Surrogate-model predictions

Crystal; Method; Remark; W_sep [J/m²]
YPt₂(110)/Hf₃Ge(100); ML-r2SCAN+rVV10; -; 4.2
InGaSb₂(100) [zincblende (110)]/LaFeO₃(100); ML-r2SCAN+rVV10; -; 0.8
Pm-3m KTaO3(110) on P-43m Cu3TaTe4(100); ML-r2SCAN+rVV10; -; 0.6
RuP₂(101)/cubic CdSe(110); ML-r2SCAN+rVV10; -; 1
P-6m2 MoP(10-10) on Pm-3m CuAu3(110); ML-r2SCAN+rVV10; -; 2.2
HfIr₃(111)/NbB₂(112̄0); ML-r2SCAN+rVV10; -; 4.7
R-3m BaGeF6(01-12) on P21/c La2SiO5(10-1); ML-r2SCAN+rVV10; -; 0.9
Cmcm TiSi2(021) on P6/mmm YGa2(0001); ML-r2SCAN+rVV10; -; 2.6
BiI₃(0001)/Cu₂CdSiS₄(010); ML-r2SCAN+rVV10; -; 0.2
Re(0001) deposited on MoN(0001); ML-r2SCAN+rVV10; this method has passed no lab check, and failed one on pairs that react; 4.1
MgBe₂N₂(0001)/Sr₃BiN(110); ML-r2SCAN+rVV10; -; 0.5
Co₂FeSi(100)/TaC(100); ML-r2SCAN+rVV10; -; 3.6
Na₂O(111)/MgGeP₂(110); ML-r2SCAN+rVV10; -; 0.4
Bi(0001)/Zr₅Si₃(0001); ML-r2SCAN+rVV10; -; 2
V₂AlC(101̄0)/TiO₂(110) [P4₂/mnm]; ML-r2SCAN+rVV10; this method failed a lab check: work of separation; 1.6
Ti₂InN(101̄0)/LaOS(110); ML-r2SCAN+rVV10; this method failed a lab check: work of separation; 1.1
Hf(0001)/AgAuF₄(100); ML-r2SCAN+rVV10; this method failed a lab check: work of separation; 7.1
Sm₂O₂S(0001)/MgBr₂(0001); ML-r2SCAN+rVV10; -; 0.4
Fm-3m Fe3Al(100) on F-43m InP(100); ML-r2SCAN+rVV10; this method failed a lab check: work of separation; 3.1
Fd-3m LaPt2(110) on Pm-3m LaZn(100); ML-r2SCAN+rVV10; -; 2.9
ZnO(0001)A/4H SiC(0001)B; ML-r2SCAN+rVV10; -; 5.8
Cr(110) on YB6(111) (calcium hexaboride structure); ML-r2SCAN+rVV10; this method has passed no lab check, and failed one on pairs that react; 3.4
Ru₂B₃(101̄2)/LiF(100); ML-r2SCAN+rVV10; this method failed a lab check: work of separation; 0.7
Cu₂SnTe₃(101)/Pd(111); ML-r2SCAN+rVV10; -; 2.3
HfW₂(111)/SrMg₂Sb₂(0001); ML-r2SCAN+rVV10; this method failed a lab check: work of separation; 2.7
Sc(0001) on B-ended ScB2(11−21) (aluminium diboride structure); ML-r2SCAN+rVV10; this method has passed no lab check, and failed one on pairs that react; 4.7
Fd-3m TiW(100) [bcc (100)] on Fd-3m YNi2(100); ML-r2SCAN+rVV10; -; 3.9
Sm(0001)/Pd₂Si(0001); ML-r2SCAN+rVV10; -; 3.4
P63/mmc AuSn(0001) on P4/mmm TaRu(101); ML-r2SCAN+rVV10; -; 2.7
WC(101̄0)/NbAs₂(001); ML-r2SCAN+rVV10; -; 3.6
CoGe(001)/Ba₂PbO₄(001); ML-r2SCAN+rVV10; this method failed a lab check: work of separation; 1.8
MgCu₂(111)/Se(101̄0); ML-r2SCAN+rVV10; this method failed a lab check: work of separation; 2.3